Estimates, from a fitted model

# ML-estimated linear thermal expansion coefficient [10⁻⁶/K]; ML-estimated volume per atom [Å³]; ML-estimated Debye temperature θ_D [K]; ML-estimated incompressibility [GPa]; ML-estimated thermal conductivity [W/(cm K)]
Sr3Fe2Si6O18 = 8.4 12.8 493 97 0.0275
ErScO3 = 8.7 12.2 512 177 0.0278
ZrVC2 = 8.0 11.1 751 237 0.217
GePd3 = 14.0 14.4 297 176 0.0382
SiZrI6 = 28.0 40 114 10.5 0.0068
AuInSe2 = 6.2 26 154 45.9 0.0168
CeIn5Ru = 14.7 23 227 82 0.263
Tm2Mn7Tl6PtO27 = 8.6 11.4 388 197 0.0191
TiC0.651N0.279 = 8.5 10.3 918 257 0.432
ordered Ta0.2Nb0.8C = 7.4 11.0 728 307 0.50
Pr3Ge2Cl3O7 = 11.6 16.4 352 91 0.0244
TiNbInN [P63/mmc] = 9.3 14.6 412 171 0.157
BaAl2SnS6 = 11.1 24 262 34.3 0.0089
Cl4O3S4 = 32.6 23 174 9.3 0.0192
Pt0.91F0.09 = 9.5 14.8 236 265 0.400
Na4Mn7V6O24 = 11.5 12.3 460 90 0.0253